Estimates, from a fitted model

Columns: ML-estimated melting temperature T_m [K]; ML-estimated mean atomic volume [Å³]; ML-estimated enthalpy of formation ΔH_f [eV/atom]; ML-estimated bulk modulus [GPa]; ML-estimated thermal conductivity κ [W/(m K)]
Eu2TiBe2Pd10 is 1500 15.56 -0.64 144 18
SbSe2I3O2 is 540 30.6 -0.51 15.0 0.9
LiRh2 (Fd-3m, #227) is 1500 14.61 -0.09 151 30
NdB2 is 2200 13.11 -0.59 142 30
Bi4Lu2O9 is 1500 15.63 -2.1 74 1.5
CeNCl is 1600 18.86 -2.2 75 4.0
BOs2Br11 is 450 30.2 -0.41 10.3 1.0
BaSc2 is 1200 34.5 -0.03 26.2 5.2